## (010) Na2HgSiO4 surface (Fmm2, #42)
ML-DFT-r2SCAN results
CH3 adsorption energy using the regularized-restored SCAN (r²SCAN) functional: 0.71 eV

## (011) TbFe6Ga6 surface (Immm, #71)
an ML model of the study of adsorption in HSE06 (starting from r2SCAN's structures) results
hybrid-DFT (HSE06) adsorption energy for *F: -1.47 eV